Estimated by a model fitted to DFT

formula; space group; system; theory; remark; result
monoclinic HfO2; -; complex of Li in place of one Hf atom and S replacing an O atom; surrogate HSE06; shallow levels aren't counted; transition level above valence band (+1/-1) 2.61 eV
cubic diamond (C); -; complex of substitutional Ge on the C site and one Li atom in an interstitial position at nearest-neighbour separation; ML-estimated HSE06; shallow levels aren't counted; transition level above valence band (+1/0) 4.19 eV
4H-SiC; -; Cl on C's site next to Sb on C's site; estimated HSE06; -; complex binding energy with E_F at the valence band's top -1.19 eV
α-quartz SiO2; -; As_O substitution next to interstitial K; estimated HSE06; -; binding energy (positive if they attract) (As_O(+1) + K_i(+1) → As_O–K_i(+2)) -0.57 eV
monoclinic Ga2O3; -; B_Ga-Mn_Ga pair; ML-HSE06; -; fixed-charge binding energy for B_Ga(0) + Mn_Ga(0) → B_Ga–Mn_Ga(0) 0.17 eV
baddeleyite (ZrO2); -; Cd_Zr-Ta_Zr complex; surrogate HSE06; -; complex binding energy for total charge +2 0 eV
bixbyite In2O3; Ia-3; complex of S at an O site and the O vacancy; ML-predicted HSE06; -; binding energy (positive if they attract) (Fermi level at the host's own trapped hole's level) -2.74 eV
wurtzite ZnO; P63mc; P substituting for O and the Li-on-Zn substitution side by side; ML-HSE06; shallow levels aren't counted; location of ε(0/-1) above the valence band edge 1.7 eV